Estimated by a model fitted to DFT

Crystal	Space group	Case	Functional	Remark	Result
beta-Si3N4	P63/m	Br on N's site next to Mg on Si's site	ML-predicted HSE06	shallow levels aren't counted	(0/2-) charge transition level below the CBM 1.29 eV
wurtzite aluminium nitride	-	P-vacancy pair (P(Al)–Vac(Al))	ML-HSE06	shallow levels aren't counted	(1-/3-) charge transition level below the CBM 0.33 eV
monoclinic hafnium dioxide	-	Fe-N pair (Fe(i)–N(i))	ML-predicted HSE06	shallow levels aren't counted	(1-/2-) charge transition level below the CBM 2.04 eV
α-quartz GeO2	P3121	As on O's site next to B on Ge's site	estimated HSE06	shallow levels aren't counted	(1-/2-) charge transition level below the CBM 0.69 eV
C	Fd-3m	Be on C's site next to interstitial Co	estimated HSE06	shallow levels aren't counted	(0/1-) charge transition level below the CBM 3.7 eV
ZrSiO4	I41/amd	La on Zr's site next to Na on Zr's site	ML-HSE06	shallow levels aren't counted	(2-/4-) charge transition level below the CBM 4.39 eV
diamond-cubic germanium	No. 227	Bi-Cu pair (Bi(Ge)–Cu(i))	ML-HSE06	shallow levels aren't counted	(2+/0) charge transition level below the CBM 0.14 eV
zinc-blende gallium(III) arsenide	No. 216	Si-Ni pair (Si(As)–Ni(i))	estimated HSE06	shallow levels aren't counted	(0/1-) charge transition level below the CBM 0.78 eV
zircon-type hafnium orthosilicate	-	complex formed by antisite Si on the Hf sublattice and vanadium at an interstitial site	ML-predicted HSE06	shallow levels aren't counted	donor ionization energy (1+/0) 2.89 eV
cubic scandium(III) oxide	No. 206	P-Zr pair (P(O)–Zr(Sc))	surrogate HSE06	shallow levels aren't counted	(6+/4+) charge transition level below the CBM 3.83 eV
bromellite (beryllia)	-	P-Y pair (P(Be)–Y(Be))	estimated HSE06	shallow levels aren't counted	(2+/0) charge transition level below the CBM 3.84 eV
beta-gallia	-	N-C pair (N(O)–C(i))	ML-HSE06	shallow levels aren't counted	(2+/1+) charge transition level below the CBM 3.03 eV
diamond cubic Si	Fd-3m	Au on Si's site next to Au on Si's site	ML-predicted HSE06	shallow levels aren't counted	(0/1-) charge transition level below the CBM 0.47 eV
zinc-blende aluminium arsenide	-	Te-F pair (Te(As)–F(i))	ML-estimated HSE06	shallow levels aren't counted	(2+/0) charge transition level below the CBM 1.95 eV
3C-carborundum	-	O-Te pair (O(C)–Te(C))	surrogate HSE06	shallow levels aren't counted	(4+/2+) charge transition level below the CBM 1.55 eV
molybdenite (molybdenum(IV) sulfide)	No. 194	Ca-S pair (Ca(Mo)–S(Mo))	surrogate HSE06	shallow levels aren't counted	(1-/2-) charge transition level below the CBM 0.65 eV
quartz (silicon dioxide)	No. 154	F-Na pair (F(i)–Na(i))	estimated HSE06	shallow levels aren't counted	(0/2-) charge transition level below the CBM 0.26 eV
anatase TiO2	I41/amd	P on Ti's site next to Y on Ti's site	surrogate HSE06	shallow levels aren't counted	donor ionization energy (1+/0) 2.68 eV
monoclinic zirconium oxide	No. 14	Ba-Y pair (Ba(Zr)–Y(Zr))	ML-HSE06	shallow levels aren't counted	donor ionization energy (1+/0) 4.73 eV
zinc-blende indium(III) phosphide	-	As-Ba pair (As(In)–Ba(In))	ML-predicted HSE06	shallow levels aren't counted	(0/1-) charge transition level below the CBM 0.23 eV
α-aluminium oxide	-	C-N pair (C(Al)–N(i))	ML-predicted HSE06	shallow levels aren't counted	(4+/3+) charge transition level below the CBM 7.72 eV
Si2N2O (disilicon dinitride oxide)	No. 36	Hf-vacancy pair (Hf(Si)–Vac(Si))	ML-predicted HSE06	shallow levels aren't counted	(3-/4-) charge transition level below the CBM 2.2 eV